{"compound": "Ru2TaAl", "space_group": "I4/mmm", "method": "ML-r²SCAN", "plasma frequency [eV]": 1.92}
{"compound": "Rh", "space_group": "Fm-3m", "system": "dilute Cu solute", "method": "ML-r²SCAN", "solution enthalpy referenced to the pure solute element [eV]": 0.30}
{"compound": "Sr4LaAsSe4", "space_group": "I4/mmm", "method": "ML-G0W0 with spin-orbit coupling", "predicted E_gap [eV]": 1.47}
{"compound": "a-Hf0.83Sn0.17O2", "method": "ML-r2SCAN+rVV10", "remark": "a learned potential made the glass", "gravimetric density [g/cm^3]": 8.99}
{"compound": "a-SiBHfOxNy (Si:B:Hf = 65:26:9, O:N = 51:49)", "method": "ML-r2SCAN+rVV10", "remark": "a learned potential made the glass", "formation energy E_f [eV/atom]": -1.94}
{"compound": "ordered Ba0.5Ca0.5O", "space_group": "Pnma, no. 62", "system": "substitutional N impurity at the O site", "method": "ML-HSE06", "remark": "further charges may be stable", "(0/-) defect level above the top of the valence band [eV]": 2.18}
{"compound": "RhSi/SiGe (110)", "method": "ML-r2SCAN with HSE06 band edges", "remark": "this method failed a lab check", "electron Schottky barrier [eV]": 0.79}
{"compound": "a-Si0.67Y0.33O1.835", "method": "an ML model of a learned potential", "specific mass [g/cm^3]": 3.21}
{"compound": "Fm-3m SrSe (100) with a F-43m CdTe (110) overlayer", "method": "ML-r2SCAN+rVV10 with HSE06 band edges", "VBO (CdTe − SrSe) [eV]": 0.50}
{"compound": "Zr3PdPt2Zn2Al", "space_group": "Amm2, no. 38", "method": "ML-r²SCAN", "plasma frequency [eV]": 3.50}
{"compound": "HfTiC2", "space_group": "P4/mmm", "system": "(212) surface", "method": "an ML model of the study of adsorption in HSE06+D4 (starting from r2SCAN's structures)", "ΔE_ads(CO) at the HSE06-D4 level [eV]": -1.53}
{"compound": "In0.125Al0.875As0.9375Sb0.0625/Cd0.875Mg0.125S on InP(001)", "method": "ML-HSE06 + spin-orbit coupling", "remark": "this method failed a lab check", "VBO (In0.125Al0.875As0.9375Sb0.0625 − Cd0.875Mg0.125S) [eV]": 1.32}
{"compound": "Na4Zn6TeS7", "space_group": "P422", "system": "at 300 K", "method": "ML-r2SCAN+rVV10", "lattice thermal conductivity κ_pure of isotopically pure material [W/m-K]": 1.59}
{"compound": "Li17Al3CuCl28", "space_group": "Pbam, no. 55", "method": "ML-r²SCAN", "εs": 10.6}
{"compound": "ZrPtSn", "space_group": "F-43m, no. 216", "system": "vacant Zr site, under the most favorable growth conditions for the defect", "method": "ML-r2SCAN with HSE06 band edges", "remark": "further charges may be stable", "ΔHf (EF = E_VBM + Eg/2) [eV]": 2.54}
{"compound": "Hf8Ti9TlB36", "space_group": "R-3m, no. 166", "system": "(01-15)-oriented surface", "method": "ML-r²SCAN", "surface energy γ [J/m^2]": 3.06}
{"compound": "a-Ga0.05As0.46Te0.13Se0.36", "method": "ML-r2SCAN+D3", "remark": "a learned potential made the glass", "energy of formation [eV/atom]": -0.02}
{"compound": "KAl2CoSi2O9", "space_group": "P-1, no. 2", "method": "ML-r2SCAN+U", "predicted E_gap [eV]": 2.73}
{"compound": "AlGaAs2 channel with an a-Ba0.7Al0.3O1.15 dielectric", "method": "ML-r2SCAN with hybrid band edges", "remark": "a learned potential made the glass; this method failed a lab check", "conduction band offset (barrier for electrons) [eV]": 1.06}
{"compound": "Ca2GaTaO6", "space_group": "P21/m", "method": "ML-r²SCAN", "remark": "without LO-TO splitting", "ω_max(Γ) [cm^-1]": 844}
{"compound": "Mg8Hg3RhS12", "space_group": "P1, no. 1", "system": "300 K", "method": "ML-r2SCAN+rVV10", "lattice thermal conductivity κ_pure of isotopically pure material [W/m-K]": 1.70}
{"compound": "Y6Sc2SiAs3", "space_group": "Pnma, no. 62", "system": "(201)-oriented surface", "method": "ML-r²SCAN", "WF [eV]": 3.17}
{"compound": "BiTe2S6", "space_group": "P6/m, no. 175", "method": "ML-HSE06", "predicted E_gap [eV]": 0.00}
{"compound": "CdScF5", "space_group": "C2/c, no. 15", "system": "(010)-oriented surface", "method": "ML-r²SCAN", "surface energy γ [J/m^2]": 0.48}
{"compound": "ordered Rb0.5K0.5B12N15", "space_group": "P1, no. 1", "method": "ML-r2SCAN+rVV10", "electron effective mass [m_e]": 2.00}
{"compound": "amorphous Mo64B36", "method": "ML-r²SCAN", "remark": "a learned potential made the glass", "formation energy E_f [eV/atom]": -0.06}
{"compound": "MgV4GaC2", "space_group": "P-6m2", "method": "ML-r²SCAN", "ΔEf [eV/atom]": -0.44}
{"compound": "a-Te0.7Ta0.19Nb0.06La0.05O2.1", "method": "ML-r2SCAN+rVV10", "remark": "a learned potential made the glass", "formation energy E_f [eV/atom]": -1.74}
{"compound": "Zn4O3S", "space_group": "Pmn21, no. 31", "method": "ML-r2SCAN and r2SCAN+rVV10", "εs": 9.1}
{"compound": "I4/mmm TiAl3(001) on Pm-3m TmTl(110), fit 2", "method": "ML-r2SCAN+rVV10", "remark": "this method failed a lab check", "work of interfacial separation [J/m^2]": 2.45}
{"compound": "monolayer arsenene on Y(0001)", "method": "ML-r2SCAN+rVV10", "unrelaxed separation energy per unit area [J/m^2]": 4.03}
{"compound": "Li6BiNbO8", "space_group": "P2", "system": "neutral O vacancy, O-rich", "method": "ML-HSE06", "E_f [eV]": 1.60}